Estimates only: a machine-learned model predicted what each named method would give, and no value below is a calculation or measurement. Some random noise has been added.

In this work, the best-site segregation energy for one O atom in an interstitial position at the buried interface of NiGe-covered Si(110) (remark: an idealized interface) at the estimated r²SCAN level is about -0.7 eV.
The estimated HSE functional places the binding energy (positive if they attract) (between neutral defects) for interstitial Mn next to interstitial Ti in HfSiO4 (I41/amd) at 0.4 eV.
For reference, the estimated r2SCAN+rVV10 relaxed work of separation (cost per unit area of detaching the film, with the impurity on the more favourable face) for the CuZn(110)/Ni2Si(210) interface after the addition of 5.6e14 B atoms per square centimetre (remark: this method has passed no lab check, and failed one on pairs that react) is about 2.9 J/m^2.
System: N substituting for Se with a single Ru adatom as its nearest neighbour in 1L-WSe2; functional: estimated HSE; binding energy (cost of moving the two defects far apart, all species neutral): 2.4 eV.
Note on the Fe_i defect placed at the Mo3Si-on-Ge(111) interface (remark: an idealized interface): segregation energy (minimum dopant energy over interface sites minus its energy within the semiconductor) with estimated r²SCAN is about -3.9 eV.
Checked the estimated r²SCAN dopant segregation energy (positive if the dopant prefers the semiconductor interior to every interface site) for one F atom in an interstitial position sitting between the Sr film and the Si(111) surface (remark: an idealized interface) and got about -4.7 eV.
[estimated HSE] The binding energy (positive if they attract) (between neutral defects) for a chlorine interstitial defect neighboring a niobium interstitial defect (Cl_i–Nb_i) in zinc-blende indium monophosphide is about 1.0 eV.
In this work, the binding energy (positive if they attract) (between neutral defects) for a Pd–Si defect pair (Pd_i–Si_O) in wurtzite ZnO at the estimated HSE level is 3.38 eV.
For the relaxed work of separation for an interface holding O at a dose of 1.5e14 cm^-2 between TiN(001) and VB(101) (remark: not checked against measurements), the estimated r²SCAN value is 2.3 J/m^2.
The segregation energy (best interface site versus semiconductor bulk, negative values favour pile-up) obtained with estimated r²SCAN for substitutional P on the Si site at the interface that Si(111) forms with Fe3Si (D03) (remark: an idealized interface) is about -0.96 eV.
In the case of the cobalt–chromium complex (Co_{Ge}–Cr_{i}) in zinc-blende Si0.5Ge0.5 (alloy in an ordered configuration), the binding energy E_b for neutral defects (positive if bound) from estimated HSE is about 2.08 eV.
For the Ag-B pair (Agᵢ–B_Si) in silicon-I, the association energy (neutral defects, positive = bound) expected from estimated HSE is 0.87 eV.
The estimated r²SCAN value of the relaxed separation energy per unit area for the Ag(111)/YF3(001) boundary decorated with 11.5 atoms of B per square nanometre (remark: not checked against measurements) is about 0.5 J/m^2.
The binding energy (separated minus paired, all defects neutral) for the product of the Mo adatom falling into a vacant Mo site in 1L-MoS2, according to estimated HSE, is about 8.1 eV.
The estimated r²SCAN prediction for the work of separation after relaxation of an interface holding 1.1e15 Cl atoms per square centimetre between Ga(010) and WSi-terminated W5Si3(110) (remark: not checked against measurements) is about 0.6 J/m^2.
For the binding energy E_b (neutral pair from neutral constituents, energy released on pairing) of the complex formed by a S-on-O substitution and a C-on-O substitution in rutile O2Ti, estimated HSE yields 1.0 eV.
Note that the estimated HSE complex binding energy (neutral defects, isolated defects minus complex) for As on Si's site next to vanadium on Ge's site in zinc-blende SiGe (F-43m, an ordered alloy) is 1.14 eV.
